Surrogate-model predictions for known or invented materials (not simulated directly):

CaGeO3 [Pnma], hydrogen in an interstitial position; an ML model of the study of a defect (r²SCAN, against HSE06's band edges) (remark: further charges may be stable); defect formation enthalpy at mid-gap EF under the growth conditions most favourable to the defect: 0.5 eV
Cu2GeS3 [Cc], carbon in an interstitial position; an ML model of the study of a defect (r²SCAN, against HSE06's band edges) (remark: further charges may be stable); defect formation enthalpy at mid-gap EF under the growth conditions most favourable to the defect: 3.9 eV
BeZn(NbO3)(OH) [Pmn21], Zn on Be's site, in the growth that favours it most; ML-r²SCAN with HSE06 band edges (remark: further charges may be stable); defect formation energy at mid-gap: 0.3 eV
SnS2 [P-3m1], manganese substituting for tin, optimal growth conditions for forming the defect; ML-r²SCAN+rVV10 with HSE06 band edges (remark: further charges may be stable); defect formation energy at mid-gap: 0.4 eV
ZrSn2O6 [Pbcn], neodymium substituting for zirconium, optimal growth conditions for forming the defect; ML-r²SCAN with HSE06 band edges (remark: further charges may be stable); defect formation energy at mid-gap: 1.9 eV
ordered LiBa0.5Sr0.5As0.5P0.5 [P3m1], beryllium in an interstitial position; an ML model of the study of a defect (r²SCAN, against HSE06's band edges) (remark: further charges may be stable); defect formation enthalpy at mid-gap EF under the growth conditions most favourable to the defect: 0.9 eV
chalcopyrite BeGeP2, chromium substituting for germanium, optimal growth conditions for forming the defect; ML-r²SCAN with HSE06 band edges (remark: further charges may be stable); defect formation energy at mid-gap: 1.4 eV
Cu2GeTeS2 [Imm2], Tm on Cu's site; an ML model of the study of a defect (r²SCAN, against HSE06's band edges) (remark: further charges may be stable); defect formation enthalpy at mid-gap EF under the growth conditions most favourable to the defect: 2.5 eV
BaMgCr2O8 [P-3m1], O vacancy, in the growth that favours it most; ML-r²SCAN with HSE06 band edges (remark: further charges may be stable); defect formation energy at mid-gap: 0.8 eV
ThS2 [R-3m], gold substituting for sulfur, optimal growth conditions for forming the defect; ML-r²SCAN+rVV10 with HSE06 band edges (remark: further charges may be stable); defect formation energy at mid-gap: 2.0 eV
CsSmSiS4 [P212121], Mg on Sm's site, in the growth that favours it most; ML-r²SCAN+rVV10 with HSE06 band edges (remark: further charges may be stable); defect formation energy at mid-gap: 0.4 eV
NiCoSnO5 [Pna21], selenium substituting for oxygen, optimal growth conditions for forming the defect; ML-r²SCAN with HSE06 band edges (remark: further charges may be stable); defect formation energy at mid-gap: 3.8 eV
GaS [P-6m2], fluorine substituting for sulfur, optimal growth conditions for forming the defect; ML-r²SCAN+rVV10 with HSE06 band edges (remark: further charges may be stable); defect formation energy at mid-gap: 1.7 eV
Cd2ZnTe2Se [Cmc21], nitrogen substituting for tellurium, optimal growth conditions for forming the defect; ML-r²SCAN+rVV10 with HSE06 band edges (remark: further charges may be stable); defect formation energy at mid-gap: 2.5 eV
Na2LiBiNO3 [P2/c], lithium on the bismuth site, optimal growth conditions for forming the defect; ML-r²SCAN with HSE06 band edges (remark: further charges may be stable); defect formation energy at mid-gap: 1.7 eV
LiGaS2 [I-42d], neodymium substituting for lithium, optimal growth conditions for forming the defect; ML-r²SCAN with HSE06 band edges (remark: further charges may be stable); defect formation energy at mid-gap: 2.2 eV
CuGeO3 [R-3], gallium in an interstitial position; an ML model of the study of a defect (r²SCAN, against HSE06's band edges) (remark: further charges may be stable); defect formation enthalpy at mid-gap EF under the growth conditions most favourable to the defect: 2.6 eV
CdInGaO4 [Cmcm], oxygen monovacancy, optimal growth conditions for forming the defect; ML-r²SCAN with HSE06 band edges (remark: further charges may be stable); defect formation energy at mid-gap: -0.3 eV
BaMgSe2 [P3121], magnesium monovacancy, optimal growth conditions for forming the defect; ML-r²SCAN with HSE06 band edges (remark: further charges may be stable); defect formation energy at mid-gap: 0.9 eV
YZnAsO [P4/nmm], hydrogen in an interstitial position; an ML model of the study of a defect (r²SCAN, against HSE06's band edges) (remark: further charges may be stable); defect formation enthalpy at mid-gap EF under the growth conditions most favourable to the defect: 1.7 eV
Sr2CuZn2P3 [P21], S on P's site, in the growth that favours it most; ML-r²SCAN with HSE06 band edges (remark: further charges may be stable); defect formation energy at mid-gap: 1.5 eV
Ga2S3 [Cc], Si on Ga's site, in the growth that favours it most; ML-r²SCAN+rVV10 with HSE06 band edges (remark: further charges may be stable); defect formation energy at mid-gap: 0.7 eV
CoN15 [P-1], cobalt monovacancy, optimal growth conditions for forming the defect; ML-r²SCAN+rVV10 with HSE06 band edges (remark: further charges may be stable); defect formation energy at mid-gap: 2.0 eV
CaY2HfSe6 [C2], neodymium substituting for hafnium; an ML model of the study of a defect (r²SCAN+rVV10, against HSE06's band edges, with one trapped carrier's self-interaction removed) (remark: further charges may be stable); defect formation enthalpy at mid-gap EF under the growth conditions most favourable to the defect: 0.7 eV
Ga4TiO8 [C2/m], bromine in an interstitial position; an ML model of the study of a defect (r²SCAN, against HSE06's band edges) (remark: further charges may be stable); defect formation enthalpy at mid-gap EF under the growth conditions most favourable to the defect: 3.5 eV
PdS [P42/m], hydrogen in an interstitial position; an ML model of the study of a defect (r²SCAN, against HSE06's band edges) (remark: further charges may be stable); defect formation enthalpy at mid-gap EF under the growth conditions most favourable to the defect: 0.3 eV
defect-spinel Al2S3, titanium substituting for aluminum, optimal growth conditions for forming the defect; ML-r²SCAN with HSE06 band edges (remark: further charges may be stable); defect formation energy at mid-gap: 0.4 eV
Na2YInSe4 [P2/c], Se vacancy, in the growth that favours it most; ML-r²SCAN with HSE06 band edges (remark: further charges may be stable); defect formation energy at mid-gap: 1.2 eV
CuCdGaS3 [Cm], chromium substituting for cadmium, optimal growth conditions for forming the defect; ML-r²SCAN with HSE06 band edges (remark: further charges may be stable); defect formation energy at mid-gap: 0.9 eV
ordered RbBaSb0.5P0.5 [P-6m2], antimony on the barium site, optimal growth conditions for forming the defect; ML-r²SCAN+rVV10 with HSE06 band edges (remark: further charges may be stable); defect formation energy at mid-gap: 1.8 eV
SrSi7P10 [P1], lithium substituting for strontium, optimal growth conditions for forming the defect; ML-r²SCAN with HSE06 band edges (remark: further charges may be stable); defect formation energy at mid-gap: 1.1 eV
YTaO4 [C2/c], yttrium on the tantalum site, optimal growth conditions for forming the defect; ML-r²SCAN with HSE06 band edges (remark: further charges may be stable); defect formation energy at mid-gap: 0.1 eV